Compound  Symmetry  Case  Theory  Remark  Result
non-crystalline 49.3La₂O₃·50.7MgO  -  -  ML-r2SCAN+rVV10  a learned potential made the glass  tensile modulus 85 GPa
IrSiS  P2₁/c, no. 14  -  ML-r2SCAN  -  mh* 0.48 m_e
NpMo₆S₈  R3̄, no. 148  (0001) slab  ML-RPBE  -  DFT (RPBE) adsorption energy for Cl* -1.19 eV
Nb₇GaFeGe₃  C2, no. 5  -  ML-r2SCAN  -  direction-averaged coefficient of linear thermal expansion (CLTE) at 300 K 7.6 ppm/K
non-crystalline 72.7SiO₂·21.2Al₂O₃·6.1TiO₂  -  -  ML-r2SCAN  a learned potential made the glass  formation energy per atom -2.97 eV/atom
LiAl₅ON₅H  C2/m, no. 12  (112) slab  ML-r2SCAN  -  valence band maximum below the vacuum level 5.06 eV
ZnB₄N₄  P3̄m1, no. 164  -  ML-r2SCAN  -  ΔEf -0.99 eV/atom
ErGa3 on 4H-SiC(0001)  -  -  ML-r2SCAN  -  energy per unit interface area 1.44 J/m²
Ga₄Sb₃As  P4̄3m, no. 215  (110) slab, from the bulk band edges  ML-r2SCAN+rVV10  -  valence band maximum below the vacuum level 4.73 eV
Ta2SbS10  P21212  -  ML-r2SCAN  -  mh* 4.5 m_e
Ag2Ti2O5  Pna21  -  ML-HSE06  -  estimated energy gap 3.05 eV
Sr₀.₅Pb₀.₅SnO₃/BaSn₀.₂₅Ti₀.₇₅O₃, coherently strained to (001)-oriented KTaO₃  -  -  an ML model of a dielectric-dependent hybrid + SOC  this method failed a lab check  CBO (BaSn₀.₂₅Ti₀.₇₅O₃ relative to Sr₀.₅Pb₀.₅SnO₃) -0.43 eV
YPdIn  P6̄2m, no. 189  (303̄1) slab  ML-r2SCAN  -  surface energy per unit area 1.21 J/m²
Co₁₅ZnPt₅₆  Cm, no. 8  -  ML-r2SCAN  -  modulus of elasticity in shear 85 GPa
rhombohedral Sb(011̄5)/cubic K₂Se(111) stack  -  -  ML-r2SCAN+rVV10 with HSE06 band edges  this method failed a lab check  φBn 2.20 eV
orthorhombic Cu₃Ge(001) on cubic SrS(100)  -  -  ML-r2SCAN+rVV10  this method failed a lab check  separation work 0.75 J/m²
Ag(111) on Y₂Si₂O₇(110)  -  -  ML-r2SCAN+rVV10 with HSE06 band edges  -  φBn 2.71 eV
Sr4SnAsN3  P21  -  ML-HSE06  -  estimated energy gap 1.67 eV
β-Al₁.₂₅Ga₀.₇₅O₃/β-Al₀.₅In₀.₂₅Ga₁.₂₅O₃, coherently strained to (001)-oriented β-Ga₂O₃  -  -  an ML model of a dielectric-dependent hybrid + SOC  this method failed a lab check  VBO (β-Al₁.₂₅Ga₀.₇₅O₃ relative to β-Al₀.₅In₀.₂₅Ga₁.₂₅O₃) -0.24 eV
Fe₂As₃S  Pm, no. 6  S hopping between interstitial positions, path: the easiest  ML-r2SCAN on a learned potential's paths  -  barrier height for migration 0.73 eV
Hg₂BeTe₃  Cmc2₁, no. 36  Hg-site vacancy  ML-r2SCAN+rVV10 with HSE06 band edges  further charges may be stable  ε(0/1-) − Ev 0.08 eV
1L PtTe₂ supported on IrO₂(110)  -  -  ML-r2SCAN+rVV10 with HSE06 band edges  this method failed a lab check  φBn 0.81 eV
FSiBi₂  I4/mmm, no. 139  -  ML-r2SCAN  -  estimated energy gap 0.00 eV
KMo₃S₃  P6₃/m, no. 176  (101̄0) slab  ML-r2SCAN+rVV10  -  work function Φ 3.06 eV
BaBi2Te4  Pnma  (100) surface  ML-r2SCAN  -  valence band maximum below the vacuum level 4.64 eV
ScVO₄  P2₁/c, no. 14  (100) slab, from the bulk band edges  ML-r2SCAN+U  -  valence band maximum below the vacuum level 8.42 eV
non-crystalline 51.7SiO₂·36HfO₂·12.4Al₂O₃  -  -  ML-r2SCAN+rVV10  a learned potential made the glass  formation energy per atom -3.22 eV/atom
non-crystalline Hf₀.₅₈Bi₀.₄₂O₀.₈₇₆N₀.₆₀₉  -  -  ML-r2SCAN  a learned potential made the glass  DC dielectric constant 26.7
hexagonal GaN(101̄0) covered by orthorhombic Gd₃NbO₇(100)  -  -  ML-r2SCAN+rVV10 with HSE06 band edges  4f levels left out  VBO (Gd₃NbO₇ relative to GaN) -1.17 eV
BaLa₂Al₂TiO₉  P3c1, no. 158  (011̄2) slab  ML-r2SCAN  -  valence band maximum below the vacuum level 5.82 eV
Lu₃Si₅ contact to CdSe(0001)  -  -  ML-r2SCAN  -  energy per unit interface area -0.93 J/m²
InAs0.3125P0.6875/AlAs0.25Sb0.75 on Zn0.125Mg0.875Se(110)  -  -  ML-HSE06 + SOC  this method failed a lab check  CBO (AlAs₀.₂₅Sb₀.₇₅ relative to InAs₀.₃₁₂₅P₀.₆₈₇₅) 0.61 eV